Task: estimate the ML-r2SCAN+rVV10 result for the (110) surface of BaUP<sub>2</sub>S<sub>8</sub> [P4<sub>2</sub>/mbc].
Answer: valence band maximum below the vacuum level 5.28 eV

Task: estimate the ML-r2SCAN result for the (121) surface of InBaCuTiTe4 [I-4].
Answer: valence band maximum below the vacuum level 4.51 eV

Q: What does ML-r2SCAN give for the (102) surface of Lu<sub>2</sub>WO<sub>6</sub> [P2<sub>1</sub>2<sub>1</sub>2<sub>1</sub>]?
A: The valence band maximum below the vacuum level is 6.51 eV.

Task: estimate the ML-r2SCAN+rVV10 result for the (110) surface of K<sub>2</sub>TlSb<sub>7</sub> [P-1].
Answer: valence band maximum below the vacuum level 3.87 eV

Q: What does ML-r2SCAN give for the (112) surface of NiZnI4 [I41cd]?
A: The valence band maximum below the vacuum level is 6.08 eV.

Q: What does ML-r2SCAN give for the (111) surface of AlClF<sub>4</sub> [P2<sub>1</sub>/c]?
A: The valence band maximum below the vacuum level is 8.57 eV.

Q: What does ML-r2SCAN give for the (01-1) surface of GeSb2Au2BrCl9 [P1]?
A: The valence band maximum below the vacuum level is 6.90 eV.

Task: estimate the ML-r2SCAN result for the (100) surface of Sr<sub>2</sub>InGaS<sub>5</sub> [Cmc2<sub>1</sub>].
Answer: valence band maximum below the vacuum level 5.43 eV

Task: estimate the ML-r2SCAN result for the (010) surface of Na<sub>2</sub>BiSbO<sub>6</sub> [Pnn2].
Answer: valence band maximum below the vacuum level 6.64 eV

Task: estimate the ML-r2SCAN+rVV10 result for the (110) surface of InPa<sub>3</sub>N<sub>6</sub> [Cmc2<sub>1</sub>].
Answer: valence band maximum below the vacuum level 4.78 eV

Task: estimate the ML-r2SCAN+rVV10 result for the (101) surface of RbNa2BN2 [I4/mmm].
Answer: valence band maximum below the vacuum level 1.88 eV

Task: estimate the ML-r2SCAN+U+rVV10 result for the (001) surface of Be<sub>2</sub>MgO<sub>4</sub> [I4<sub>1</sub>/amd].
Answer: valence band maximum below the vacuum level 6.31 eV

Q: What does ML-r2SCAN give for the (100) surface of Mn<sub>4</sub>Sn<sub>6</sub>GeSe<sub>12</sub> [I-42d]?
A: The valence band maximum below the vacuum level is 4.86 eV.

Q: What does ML-r2SCAN give for the (100) surface of Sn<sub>2</sub>As<sub>2</sub>O<sub>7</sub> [Cmc2<sub>1</sub>]?
A: The valence band maximum below the vacuum level is 6.50 eV.

Q: What does ML-r2SCAN+U give for the (10-14) surface of lanthanum orthoborate [R-3c]?
A: The valence band maximum below the vacuum level is 5.90 eV.

Q: What does ML-r2SCAN give for the (100) surface of PbRbPO<sub>4</sub> [Pna2<sub>1</sub>]?
A: The valence band maximum below the vacuum level is 5.63 eV.